Machine-learning estimates for materials that may not exist (not first-principles results)

formula & symmetry & system & functional & solution enthalpy referenced to the pure solute element [eV] \\
\hline
Ga & Im-3m & dilute Pd solute & ML-DFT (r2SCAN) & -1.04 \\
body-centered tetragonal indium & - & dilute Ga solute & ML-DFT (r2SCAN) & 0.41 \\